Surrogate-model predictions for real and hypothetical materials (not calculations)

Crystal	Space group	Theory	Estimated E_g [eV]
Zr7TiAg32Te32	Cmmm	ML-hybrid DFT (HSE06)	0.94
NbTlOI4	P1	ML-DD-r²SCANH	1.35
SrBe3ZnSnHgSe8	P-1	an ML model of an optimally tuned hybrid with spin-orbit coupling	2.38
RbLuP2O7	P21/c	ML-GW (G0W0 from r²SCAN)	8.59
Bi3Ag3Cl8F4	P4_122	ML-hybrid DFT (HSE06)	3.94
GaRbSi3O8	P-1	ML-hybrid DFT (HSE06)	6.39
Ti2HfBeSr2Lu2O12	I4_1/acd	ML-hybrid DFT (HSE06)	4.39
Ir4Cr9Rb3Se3S16	P1	ML-hybrid DFT (HSE06)	1.27